Approximate values: calculated results with some random noise added.

With approximate r²SCAN, the migration barrier (in all three dimensions) for interstitial antimony (Sb_i) diffusion in aluminum arsenide (F-43m, zinc-blende, -1 charge state) (remark: In r2SCAN a form with the displaced host atom further from the guest, or the host further rearranged, lies up to 0.6 eV below the lowest compact form) is about 0.54 eV.
Approximate r²SCAN vacancy formation energy for Re migration by the vacancy mechanism in Pt (Fm-3m, fcc, on Pt's site, paired with a vacancy of Pt): about 0.77 eV.
Approximate r²SCAN puts the upper bound on the migration barrier (in all three dimensions) for interstitial molybdenum (Mo_i) diffusion in zinc oxide (P63mc, wurtzite, +4 charge state, unpaired electrons: 2) (remark: In r2SCAN a form with the displaced host atom further from the guest, or the host further rearranged, lies up to 0.8 eV below the lowest compact form) at 1.0 eV.
[approximate r²SCAN] The migration barrier (in all three dimensions) for tungsten-vacancy-assisted migration of tungsten-site silicon in tungsten (Im-3m, bcc) is 1.8 eV.
Approximate r2SCAN+rVV10 puts the work of separation for a cubic YP(100)/rhombohedral Bi(0001) junction at 0.78 J/m².
Q: What is the approximate r2SCAN (VASP, relaxed) segregation energy from the bulk for the In impurity occupying Si site 1 in atomic plane 1 of an amorphous Ti0.50(Si,Ge)0.50 contact to Si0.5Ge0.5 (sample 17, neighbouring atoms: 1 Ti, 1 Ge and 3 Si)? A: -0.71 eV.
This section concerns the yttrium-strontium pair (Y_Hf–Sr_Hf) in ordered Hf0.5Zr0.5O2 (Pc, ordered alloy structure) (remark: the host may rearrange around Sr_Hf–Y_Hf(+2); the host may rearrange around Sr_Hf(+2)), whose binding energy (positive if they attract) (Sr_Hf(+2) + Y_Hf(0) → Sr_Hf–Y_Hf(+2)) in approximate PBE0 is about 0.4 eV.
Within approximate r2SCAN+rVV10 with HSE06 band edges, the conduction offset (film less substrate) for a monoclinic ScTaO4(010)/rhombohedral Ga2O3(10-11) stack comes to about 1.42 eV.
With the approximate r2SCAN (VASP, relaxed, force limit: 0.01, spin orbit: False) functional, the segregation energy from the bulk for Sb for Si in plane 2 (site 3, with 2 Ti and 4 Si as neighbours) at a contact of amorphous Ti0.50Si0.50 on Si, sample 14 works out to about -1.14 eV.
With the approximate PBE0 functional, the binding energy (positive if they attract) (Hf_Al(+1) + Si_Al(+1) → Hf_Al–Si_Al(+2)) for the silicon-hafnium pair (Si_Al–Hf_Al) in wurtzite aluminum nitride (P63mc) works out to -1.0 eV.
For the hydrogen-aluminum pair (H_i–Al_La) in hexagonal lanthanum oxide, the binding energy (positive if they attract) (between neutral defects) at the approximate HSE level of theory is about 1.37 eV.
The entry for the GaAs/Ge(110) heterojunction with Si replacing an interfacial Ge atom (impurity sheet density 1.46×10¹⁴ cm⁻²) records the approximate r²SCAN energy relative to the main interface site (in place of Ge, in the fourth atomic layer of Ge) as 0.0 eV.
